Machine-learning estimates, not calculations

ML-predicted HSE06 predicts that N substituting for C and a single Cl atom replacing C side by side in 4H-SiC (remark: shallow levels aren't counted) has a +2/+1 thermodynamic level (from VBM) of 2.17 eV. estimated HSE06 gives a nearest-neighbor pair of W replacing a Zr atom and a Sn atom occupying a Zr site in monoclinic ZrO2 [P21/c] a pair binding energy (Sn_Zr(-2) + W_Zr(0) → Sn_Zr–W_Zr(-2)) of 0.12 eV. ML-HSE06 predicts that the Ge_Hf substitutional defect with W at a site normally held by Hf as its nearest neighbour in Hf0.5Zr0.5O2 in hafnia's polar orthorhombic form, with Hf and Zr in alternate (001) planes has a pair binding energy for a Fermi level at the conduction band's bottom of -0.81 eV.